Machine-learning estimates, not calculations

film of Nb5Se4(100) (I4/m) on Cr3C(001) (Pnma) by surrogate r2SCAN+rVV10 -> work of separation (WoS) 2.17 J m⁻²
P-3m1 CaMg2Sb2(0001) on Fm-3m SrF2(111) by surrogate r2SCAN+rVV10 -> work of separation (WoS) 0.6 J m⁻²
film of MoSi2(110) (I4/mmm) on K2O(111) (Fm-3m) by surrogate r2SCAN+rVV10 (remark: this method failed a lab check: work of separation) -> work of separation (WoS) 0.69 J m⁻²
film of ZrN(100) (Fm-3m) on SrSi6N8(100) (Imm2) by surrogate r2SCAN+rVV10 (remark: this method failed a lab check: work of separation) -> work of separation (WoS) 2.63 J m⁻²
film of La(111) on LiF(110) by surrogate r2SCAN+rVV10 (remark: this method failed a lab check: a work of adhesion's change between two substrates) -> interfacial cleavage energy 0.69 J m⁻²
P42/mnm RuO2(100) on R-3m Ba2PCl(01-12) by surrogate r2SCAN+rVV10 (remark: this method failed a lab check: work of separation) -> work of separation (WoS) 1.04 J m⁻²
Fm-3m Au(110) on P-3m1 CaCd2Sb2(10-11) by surrogate r2SCAN+rVV10 (remark: this method failed a lab check: work of separation) -> work of separation (WoS) 1.41 J m⁻²
Fm-3m Au(111) on I4/mmm Ca2ZnN2(110) by surrogate r2SCAN+rVV10 (remark: this method failed a lab check: work of separation) -> work of separation (WoS) 1.26 J m⁻²
film of TiO(20-1) (C2/m) on Ag(100) (Fm-3m) by surrogate r2SCAN+rVV10 -> work of separation (WoS) 2.04 J m⁻²
film of TaAs(103) (I41md) on Nb2Se(100) (C2/m) by surrogate r2SCAN+rVV10 -> work of separation (WoS) 1.61 J m⁻²
film of Pt(111) (Fm-3m) on TiGe2(111) (Fddd) by surrogate r2SCAN+rVV10 -> work of separation (WoS) 3.63 J m⁻²
I41md TaAs(001) on I-42m Ag2BaGeS4(001) by surrogate r2SCAN+rVV10 (remark: this method failed a lab check: work of separation) -> work of separation (WoS) 2.44 J m⁻²
film of CsAuCl3(112) (I4/mmm) on CsCuO(100) (Cmcm) by surrogate r2SCAN+rVV10 -> work of separation (WoS) 0.43 J m⁻²
film of Al(001) on YPO4(100) by surrogate r2SCAN+rVV10 (remark: this method failed a lab check: a work of adhesion's change between two substrates) -> interfacial cleavage energy 0.77 J m⁻²
film of Co2MnGa(110) (Fm-3m) on Pd3Sn(111) (Pm-3m) by surrogate r2SCAN+rVV10 -> work of separation (WoS) 3.42 J m⁻²
film of CoPt(101) (P4/mmm) on LaRh(111) (Cmcm) by surrogate r2SCAN+rVV10 -> work of separation (WoS) 3.12 J m⁻²
film of HfN(100) (Fm-3m) on YNi2(100) (Fd-3m) by surrogate r2SCAN+rVV10 -> work of separation (WoS) 2.58 J m⁻²
film of Zr5Si3(0001) (P63/mcm) on Pd(111) (Fm-3m) by surrogate r2SCAN+rVV10 -> work of separation (WoS) 4.57 J m⁻²
film of Cs2S3(010) (Cmc21) on LaAlO3(10-14) (R-3c) by surrogate r2SCAN+rVV10 -> work of separation (WoS) 0.4 J m⁻²
Fd-3m TiW(111) [bcc (111)] on I41/amd WB(001) by surrogate r2SCAN+rVV10 -> work of separation (WoS) 4.65 J m⁻²
film of ZrSiSe(001) (P4/nmm) on Ti4O5(101) (I4/m) by surrogate r2SCAN+rVV10 -> work of separation (WoS) 1.7 J m⁻²
film of Zn(0001) on Ta3N5(110) by surrogate r2SCAN+rVV10 (remark: this method failed its lab check) -> interfacial cleavage energy 0.88 J m⁻²
Fm-3m Ag(110) on P63/mcm Zr5Al3C(10-10) by surrogate r2SCAN+rVV10 -> work of separation (WoS) 2.52 J m⁻²
film of FeNi3(111) (Pm-3m) on MgCl2(0001) (P-3m1) by surrogate r2SCAN+rVV10 (remark: this method failed a lab check: work of separation) -> work of separation (WoS) 0.29 J m⁻²
film of Sb(01-15) (R-3m) on LaGa2(0001) (P6/mmm) by surrogate r2SCAN+rVV10 -> work of separation (WoS) 1.94 J m⁻²
Fm-3m Ni(111) on Pm-3m ScAl3(100) by surrogate r2SCAN+rVV10 -> work of separation (WoS) 4.28 J m⁻²
film of Pd(110) (Fm-3m) on Ti2N(110) (P42/mnm) by surrogate r2SCAN+rVV10 -> work of separation (WoS) 5.66 J m⁻²
film of B13C2(01-15) (R-3m) on NaBr(100) (Fm-3m) by surrogate r2SCAN+rVV10 (remark: this method failed a lab check: work of separation) -> work of separation (WoS) 0.39 J m⁻²
film of Ti5Si4(101) (P41212) on Nb(100) (Im-3m) by surrogate r2SCAN+rVV10 -> work of separation (WoS) 4.47 J m⁻²
film of LaB6(111) (Pm-3m) on CaNb2O6(100) (Pbcn) by surrogate r2SCAN+rVV10 (remark: this method failed a lab check: work of separation) -> work of separation (WoS) 0.91 J m⁻²
film of Cu3Sn(100) (Pmmn) on Ta3AlC2(0001) (P63/mmc) by surrogate r2SCAN+rVV10 -> work of separation (WoS) 3.62 J m⁻²
P4/mmm MnIr(112) on Pca21 HfO2(100) by surrogate r2SCAN+rVV10 (remark: this method failed a lab check: work of separation) -> work of separation (WoS) 1.79 J m⁻²